Machine-learning estimates (not calculations).

rhombohedral BiGa$_2$HoSe$_6$ (#160) | ML-r²SCAN+rVV10 | average electron effective mass: 0.231 m_0
hexagonal rubidium cobalt trichloride (#194) | ML-r²SCAN+U+rVV10 | average electron effective mass: 30 m_0